Formula	Space group	Case	Functional	Remark	Result
orthorhombic PtSSb	Pmn2_1	-	ML-r2SCAN+rVV10	-	enthalpy of formation -0.40 eV/atom
In0.5625Al0.1875Ga0.25As/Al0.0625Ga0.9375As on GaAs(001)	-	-	ML-HSE06 + spin-orbit coupling	this method failed a lab check	CBM of Al0.0625Ga0.9375As relative to In0.5625Al0.1875Ga0.25As 0.27 eV
In0.875Al0.125As0.625P0.375/In0.625Ga0.375As on GaAs(001)	-	-	ML-HSE06 + spin-orbit coupling	this method failed a lab check	VBM of In0.875Al0.125As0.625P0.375 relative to In0.625Ga0.375As -0.19 eV
Cr3S4 bilayer	-	-	ML-r2SCAN+rVV10	this method failed a lab check	interlayer separation energy 0.366 J/m²
Na3W10Si16	I4/mmm	(001) surface	ML-r2SCAN+rVV10	-	work function Φ 2.80 eV
Pt(001) on WO2(100) (tugarinovite structure)	-	-	ML-r2SCAN+rVV10	this method failed a lab check	work of separation (WoS) 2.22 J/m²
Al31.2Si9.3O47.6N11.9 glass	-	-	ML-DFT-r2SCAN	a learned potential made the glass	static dielectric constant 8.2
ZnO(10-10)/LaBO3(011) heterojunction	-	-	ML-r2SCAN+rVV10 with HSE06 band edges	-	VBM of ZnO relative to LaBO3 0.72 eV